Rough figures, taken from calculations and perturbed at random

compound; symmetry; case; functional; remark; result
β-Si3N4; -; nearest-neighbor pair of C on the Si site and C replacing a N atom; approximate HSE06; -; transition level below conduction band (+3/+2) 6.04 eV
bulk 2H-WS2; -; nearest-neighbour pair of the W monovacancy and the V_S defect; approximate HSE06; a lower state of v_S–v_W(-1) may be missing; transition level below conduction band (0/-1) 1.06 eV
romarchite (SnO); -; gallium in place of one tin atom; approximate HSE06; -; transition level below conduction band (0/-1) 0.39 eV
4H-SiC; P63mc; Ga atom occupying a Si site next to Ti at a Si site; approximate HSE06; -; E_C − ε(0/-1) 2.85 eV
monoclinic HfO2; P21/c; Ti on Hf's site next to a vacancy of Hf; approximate HSE06; "Ti_Hf–v_Hf(-4) may not be converged; some electrons of Ti_Hf–v_Hf(-5) may be the host's own; Ti_Hf–v_Hf(-5) may not be converged; Ti_Hf–v_Hf can rearrange into a lower defect"; -4/-5 transition level relative to the CBM (downward) 0.83 eV
zinc-blende SiGe; F-43m; vacant germanium site, an ordered alloy; approximate HSE06; "v_Ge(-2) can rearrange into a lower defect; v_Ge(-3) can rearrange into a lower defect"; ε(-2/-3) measured down from the conduction band edge 0.2 eV
crystalline InGaZnO4, with Ga and Zn ordered in rows; -; Hf at an In site paired with Zn substituting for Ga; approximate HSE06; -; +1/0 level below the conduction band minimum 2.87 eV